Estimates for ideal, clean interfaces

## P63/mmc Hf2S(0001) on Pbcn V2C(111)
ML-predicted r²SCAN+rVV10 results
work of separation: 4.22 J/m²

## AlB2-type YSi2 (10-10) grown on KAlF4 (001)
ML-predicted r²SCAN+rVV10 results
remark: this method failed a lab check: work of separation
work of separation: 0.14 J/m²

## InP (100) grown on MgSe (100)
ML-predicted r²SCAN+rVV10 results
work of separation: 0.46 J/m²

## NiB (110) grown on BaMoO3 (100)
ML-predicted r²SCAN+rVV10 results
work of separation: 2.43 J/m²

## InBi (001) grown on NaI (100)
ML-predicted r²SCAN+rVV10 results
remark: this method failed a lab check: work of separation
work of separation: 0.19 J/m²

## P-3m1 Ba3MgNb2O9(0001) on Cmc21 Ge2ON2(100)
ML-predicted r²SCAN+rVV10 results
work of separation: 1.34 J/m²

## β-W (110) grown on Ca2GeO4 (100)
ML-predicted r²SCAN+rVV10 results
remark: this method failed a lab check: work of separation
work of separation: 1.73 J/m²

## P4/mmm TiAl(001) on Pnma ZrPtGe(101)
ML-predicted r²SCAN+rVV10 results
work of separation: 4.42 J/m²

## Pm-3m PdCu3(111) on C2/m Ga4GeO8(20-1)
ML-predicted r²SCAN+rVV10 results
remark: this method failed a lab check: work of separation
work of separation: 0.75 J/m²

## Pbam Ru5Si3(010) on Pnma NdBO3(100)
ML-predicted r²SCAN+rVV10 results
remark: this method failed a lab check: work of separation
work of separation: 1.48 J/m²

## NbPd3 (001) grown on PtF4 (010)
ML-predicted r²SCAN+rVV10 results
remark: this method failed a lab check: work of separation
work of separation: 4.27 J/m²

## PtO2 (100) grown on BaSe (100)
ML-predicted r²SCAN+rVV10 results
work of separation: 1.42 J/m²

## Rh (100) grown on MnAl (001)
ML-predicted r²SCAN+rVV10 results
work of separation: 6.04 J/m²

## P-31c Ti6O(0001) on Fm-3m YSb(100)
ML-predicted r²SCAN+rVV10 results
work of separation: 2.34 J/m²

## Fm-3m NdSe(100) on P-6m2 NbN(10-11)
ML-predicted r²SCAN+rVV10 results
work of separation: 2.07 J/m²

## Ta2C (01-11) grown on Pt3Ge (112)
ML-predicted r²SCAN+rVV10 results
work of separation: 4.21 J/m²

## Pd2B (010) grown on Ta (100)
ML-predicted r²SCAN+rVV10 results
work of separation: 4.42 J/m²

## P63/mmc NbSe2(0001) on R-3m Ca2Pt3O8(0001)
ML-predicted r²SCAN+rVV10 results
remark: this method failed a lab check: work of separation
work of separation: 0.63 J/m²

## Mo3Ge (100) grown on NaInSe2 (11-20)
ML-predicted r²SCAN+rVV10 results
remark: this method failed a lab check: work of separation
work of separation: 1.98 J/m²

## BaAg5 (11-21) grown on Nb2Se (100)
ML-predicted r²SCAN+rVV10 results
work of separation: 1.41 J/m²

## Cd (0001)/4H-structured SiC (10−10) interface
ML-predicted r²SCAN+rVV10 results
remark: this method failed its lab check
work of separation: 1.75 J/m²

## P4/mcc NbTe4(100) on Fm-3m NdSe(100)
ML-predicted r²SCAN+rVV10 results
work of separation: 1.06 J/m²

## Cu3Au (100) grown on BaMg2P2 (0001)
ML-predicted r²SCAN+rVV10 results
remark: this method failed a lab check: work of separation
work of separation: 1.68 J/m²

## TiTe2 (0001) grown on PdCu3 (111)
ML-predicted r²SCAN+rVV10 results
work of separation: 1.32 J/m²

## Pd (100) grown on Mo2GaC (0001)
ML-predicted r²SCAN+rVV10 results
work of separation: 5.26 J/m²

## Ir (001)/S-terminated Ti2SC (0001) interface
ML-predicted r²SCAN+rVV10 results
remark: this method has passed no lab check, and failed one on pairs that react
work of separation: 2.7 J/m²

## ZnTe (111)A grown on rhombohedral Al2O3 (0001)
ML-predicted r²SCAN+rVV10 results
work of separation: 0.51 J/m²

## TiN (001)/PbWO4 (101) interface
ML-predicted r²SCAN+rVV10 results
remark: this method failed a lab check: a work of adhesion's change between two substrates
work of separation: 0.96 J/m²

## BaS (100) grown on BaTe (100)
ML-predicted r²SCAN+rVV10 results
work of separation: 0.34 J/m²

## BaO (100) grown on Bi2SiO5 (110)
ML-predicted r²SCAN+rVV10 results
work of separation: 1.01 J/m²

## Ir (110) grown on TiAl3 (101)
ML-predicted r²SCAN+rVV10 results
work of separation: 5.29 J/m²

## NdTe (100) grown on GeAsSe (001)
ML-predicted r²SCAN+rVV10 results
remark: this method failed a lab check: work of separation
work of separation: 0.66 J/m²